Neural-network predictions for materials that may not exist (not simulated directly)

Compound	Method	Remark	Work of separation W_sep [J m-2]
film of P-3m1 La2O3(0001) on C2/m ZnV2O6(10-1)	ML-r²SCAN+rVV10	this method failed a lab check	1.17
R-3 CaSnF6(01-12) on P-3m1 Ti2O(0001), fit 2	ML-r²SCAN+rVV10	this method failed a lab check	3.73
P63/mmc Ti(10-11) on I41/a ZrGeO4(112)	ML-r²SCAN+rVV10	this method failed a lab check	4.29
film of P-4m2 HgCdTe2(001) [zincblende (100)] on P21/c ZrO2(11-1)	ML-r²SCAN+rVV10	this method failed a lab check	0.36